Machine-learning estimates, not calculations

1. zircon-type HfSiO4, Ta_Hf–P_O: estimated HSE06 (remark: shallow levels aren't counted) ε(+/0) − E_v 2.36 eV
2. 3C-SiC in #216, V_C-mediated I_C diffusion, q = -1: ML-predicted r²SCAN migration barrier 4.67 eV
3. InP, migration of the gold interstitial, q = +1: ML-estimated r²SCAN migration barrier 0.63 eV
4. zinc-blende SiGe in F-43m, Au on Ge's site next to interstitial Be, an ordered alloy: surrogate HSE06 binding energy (Fermi energy at the valence band edge, positive means attraction) 0.81 eV
5. low quartz (SiO2), Cu_Si–Be_Si: ML-estimated HSE06 binding energy (Be_Si× + Cu_Si• → (Be_Si–Cu_Si)•, positive means attraction) 1.78 eV
6. baddeleyite-type HfO2, Nb_Hf–Be_Hf: estimated HSE06 (remark: shallow levels aren't counted) ε(-/2-) − E_v 4.31 eV
7. AlAs, H_i–Sr_Al: estimated HSE06 binding energy (neutral defects, positive means attraction) 2.12 eV
8. GaP, Fe_Ga–Al_Ga: ML-HSE06 (remark: shallow levels aren't counted) ε(0/-) − E_v 0.84 eV
9. ZnO, migration of the fluorine interstitial, q = +1: ML-r²SCAN migration barrier 1.37 eV
10. Ir, vacancy-mediated vanadium diffusion on the iridium sublattice: surrogate r²SCAN migration barrier 2.29 eV
11. HfZrO4 in #7, N_O–Ag_Zr, ordered alloy phase: ML-predicted HSE06 binding energy (Ag_Zr′′ + N_O•• → (Ag_Zr–N_O)×, positive means attraction) 2.58 eV
12. monoclinic ZrO2 in #14, In_Zr–Be_Zr: estimated HSE06 (remark: shallow levels aren't counted) ε(0/-) − E_v 1.05 eV
13. InGaZnO4 in #10, V_Zn–La_Ga, ordered alloy phase: surrogate HSE06 (remark: shallow levels aren't counted) ε(0/2-) − E_v 1.4 eV
14. alpha-quartz GeO2, N_i–Ag_Ge: ML-HSE06 (remark: shallow levels aren't counted) ε(2+/+) − E_v 0.61 eV
15. sapphire (Al2O3), Ga_O–C_Al: ML-HSE06 (remark: shallow levels aren't counted) ε(2+/0) − E_v 3.4 eV
16. YF3 in Pnma, Pd migration by the interstitial mechanism, orthorhombic, charge 0: surrogate r²SCAN migration barrier 0.77 eV
17. β-Si3N4 in #176, migration of the beryllium interstitial, q = 0: ML-predicted r²SCAN migration barrier 0.58 eV
18. ZnTe, Na_i–Mn_i: estimated HSE06 binding energy (Mn_i× + Na_i• → (Mn_i–Na_i)•, positive means attraction) 0.18 eV
19. AlN, Zn_Al–Si_Al: ML-HSE06 binding energy (neutral defects, positive means attraction) 5.34 eV
20. bulk 2H-WSe2 in #194, migration of the gallium interstitial, q = 0: ML-estimated r²SCAN migration barrier 1.34 eV
21. MgO, C_Mg–Be_Mg: ML-predicted HSE06 binding energy (Be_Mg× + C_Mg•• → (Be_Mg–C_Mg)••, positive means attraction) 1.12 eV
22. CuAu-type InGaAs2, O_i–Li_Ga, ordered alloy phase: estimated HSE06 binding energy (neutral defects, positive means attraction) 0.8 eV
23. GaAs, V_As-mediated Cl_As diffusion, q = +1: estimated HSE06 migration barrier 2.62 eV
24. Y2O3 in Ia-3, vanadium migration by the interstitial mechanism, bixbyite, charge 0: surrogate HSE06 migration barrier 1.69 eV
25. garnet Y3Al5O12 in #230, migration of the bromine interstitial, q = -1: surrogate r²SCAN migration barrier 1.07 eV
26. A-type La2O3, Sc_La–Al_La: ML-estimated HSE06 binding energy (Fermi energy at the conduction band edge, positive means attraction) -0.24 eV
27. wurtzite GaN in P63mc, Na on Ga's site next to interstitial N: ML-HSE06 (remark: shallow levels aren't counted) ε(+/0) − E_v 1.24 eV
28. monoclinic Ga2O3, Fe_i–In_Ga: ML-predicted HSE06 (remark: shallow levels aren't counted) ε(2+/+) − E_v 2.03 eV
29. Si, Ni_i–P_Si: ML-predicted HSE06 binding energy (P_Si• + Ni_i× → (P_Si–Ni_i)•, positive means attraction) -0.08 eV
30. diamond (C), Co_i–Sn_C: estimated HSE06 binding energy (Sn_C× + Co_i× → (Sn_C–Co_i)×, positive means attraction) 0.3 eV
31. tetragonal SrTiO3 in #140, La_Sr–In_Sr: surrogate HSE06 binding energy (In_Sr× + La_Sr• → (In_Sr–La_Sr)•, positive means attraction) -0.15 eV
32. fluorite-type CaF2 in #225, migration of the gold interstitial, q = +1: surrogate HSE06 migration barrier 1.31 eV